Values estimated by a neural network for materials that may not exist.

With ML-r²SCAN, we obtain for Be4Tl6Se13 in I-43m a high-frequency dielectric constant ε_∞ (r2SCAN) of 9.2.
With ML-HSE06, we obtain for Ge3P2Se6S2 in P-3m1 a high-frequency relative permittivity of 8.9.
Calculations on MgFeGe2O6 in C2/c with ML-r2SCAN+U and HSE06 yield a high-frequency relative permittivity of 3.38.
Calculations on GeSiGa2As4O13 in P1 with ML-HSE06, on the structure from r2SCAN0 yield an electronic contribution to the relative permittivity at the HSE06 level of 2.93.
With ML-r2SCAN+U and HSE06, we obtain for SrCaCrNbO6 in Pc a high-frequency relative permittivity of 4.62.
Calculations on YBi2O4Br in P4/mmm with ML-HSE06 yield a high-frequency relative permittivity of 5.11.
Calculations on AgVTeO5 in P21/c with ML-HSE06 yield a high-frequency relative permittivity of 4.30.
With ML-HSE06, we obtain for RhNbO4 in Imma a high-frequency relative permittivity of 5.64.
Calculations on C12H18O7 in P-1 with ML-r²SCAN yield a high-frequency relative permittivity of 2.46.
Calculations on ordered Cs0.5Rb1.5Se in I4/mmm with ML-r2SCAN and r2SCAN+rVV10 yield a high-frequency relative permittivity of 3.30.
With ML-HSE06, we obtain for KBaTaS4 in P21/m a high-frequency relative permittivity of 4.03.
Calculations on CaZr(PO4)2 in C2/c with ML-r²SCAN yield a high-frequency relative permittivity of 3.07.
Calculations on BiAl(PO4)2 in C2/m with ML-r²SCAN yield a high-frequency relative permittivity of 3.39.
With ML-r²SCAN, we obtain for CsBF4 (cesium fluoroborate) in Pnma a high-frequency dielectric constant ε_∞ (r2SCAN) of 1.90.
Calculations on LaPS3 in I-43m with ML-r2SCAN and r2SCAN+rVV10 yield a high-frequency relative permittivity of 6.04.
With ML-r²SCAN, we obtain for Li2AcInSe4 in P3121 a high-frequency dielectric constant ε_∞ (r2SCAN) of 5.62.
With ML-r2SCAN and r2SCAN+rVV10, we obtain for MoAs3AuS4 in P2/c a high-frequency relative permittivity of 10.5.
With ML-r²SCAN, we obtain for CuZn2InSe4 in I-42m a high-frequency dielectric constant ε_∞ (r2SCAN) of 8.1.
With ML-r2SCAN and r2SCAN+rVV10, we obtain for ThHgW2Se6 in I-4 a high-frequency relative permittivity of 10.9.
With ML-HSE06, we obtain for CsAgGaF6 in R3 a high-frequency relative permittivity of 2.43.
With ML-HSE06, we obtain for Ti2MnC4O14 in Pc a high-frequency relative permittivity of 3.32.
Calculations on Ca4BiPO in I4mm with ML-HSE06 yield a high-frequency relative permittivity of 7.31.
With ML-r2SCAN and r2SCAN+rVV10, we obtain for Ca6Th3Zr6Te8Se16 in P21/c a high-frequency relative permittivity of 8.8.
Calculations on Ba4HfTi2MnS12 in P-1 with ML-HSE06 yield a high-frequency relative permittivity of 10.0.